# Machine-learning estimates for real and hypothetical materials

At the ML-DFT-r2SCAN level, La2Cr2CoP4Ru in Cmmm shows an electron-phonon resistivity at 300 K of 80 micro-ohm cm.

At the ML-DFT-r2SCAN level, cubic La₆Zn₂₃ in Fm3̄m, cubic shows an electron-phonon resistivity at 300 K of 82 micro-ohm cm.

According to ML-DFT-PBEsol, Tb8Co2SnGe3Rh6 in P1 has an electron-phonon resistivity at 300 K of 127 micro-ohm cm.

At the ML-DFT-r2SCAN level, tetragonal Ca₂Mg₂InGeAs₂ in P4/nmm, tetragonal shows an electron-phonon resistivity at 300 K of 32.6 micro-ohm cm.